{"compound": "amorphous Tb0.8Ta0.2O1.7 on monolayer MoS2", "method": "ML-r2SCAN with hybrid band edges", "remark": "a learned potential made the glass; this method failed a lab check; 4f levels left out", "conduction band offset (Tb0.8Ta0.2O1.7 relative to MoS2) [eV]": 3.21}
{"compound": "In0.4375Al0.4375Ga0.125As/Ge heterostructure on Si0.5Ge0.5(001)", "method": "ML-HSE06 with spin–orbit coupling", "remark": "this method failed a lab check", "conduction band offset Ec(Ge) − Ec(In0.4375Al0.4375Ga0.125As) [eV]": 0.04}